# ML estimates for materials that may not exist

crystal; functional; remark; static relative permittivity
amorphous tantalum silicon aluminum oxide (Si/(Ta+Si+Al) = 0.31, Al/(Ta+Si+Al) = 0.22); ML-r²SCAN; a learned potential made the glass; 9.2
amorphous aluminum gallium tungsten oxide (Ga/(Al+Ga+W) = 0.29, W/(Al+Ga+W) = 0.09); ML-r²SCAN; a learned potential made the glass; 9.6
amorphous Hf77Zr13Lu10 oxide; ML-r²SCAN; a learned potential made the glass; 19.4
amorphous Y51Hf49 oxynitride with 20% N; ML-r²SCAN; a learned potential made the glass; 20.5
amorphous La56Zr40Hf4 oxide; ML-r²SCAN; a learned potential made the glass; 25.0
amorphous Co87Nb13 oxide; ML-r²SCAN; a learned potential made the glass; 15.4
a-Sb–P–Se–S (50 at.% Sb, 9 at.% P, 20 at.% Se and 21 at.% S); ML-r²SCAN; a learned potential made the glass; 29.7
amorphous Zr55Hf33Ti12 oxide; ML-r²SCAN; a learned potential made the glass; 22.6